Formula & Symmetry & System & Theory & Surface energy [J/m2] \\
\hline
trigonal Al2GdGe2O8 & P-3m1 & (01-16) face & ML-r2SCAN & 0.90 \\
monoclinic HMo3O6 & P2_1/c & (1 0 0) face & ML-r2SCAN & 1.13 \\
tetragonal AgTi & P4/nmm & (0 0 1) face & ML-r2SCAN & 1.08 \\
orthorhombic As3Ga2In & Pba2 & (0 1 0) face & ML-r2SCAN & 0.58 \\